the GaAs/AlₓGa₁₋ₓAs (x = 0.75) heterojunction grown on InP(001) was studied in ML-HSE06 with spin–orbit coupling (remark: this method failed a lab check), where its ΔE_c (Al₀.₇₅Ga₀.₂₅As relative to GaAs) equals 0.45 eV.
Within an ML model of a dielectric-dependent hybrid with spin–orbit coupling, the β-Al₀.₅In₀.₂₅Ga₁.₂₅O₃/β-(AlₓGa₁₋ₓ)₂O₃ (x = 0.75) heterojunction grown on β-Al₁.₅Ga₀.₅O₃(2̄01) (remark: this method failed a lab check) is found to have a ΔE_c (β-Al₁.₅Ga₀.₅O₃ relative to β-Al₀.₅In₀.₂₅Ga₁.₂₅O₃) of 1.12 eV.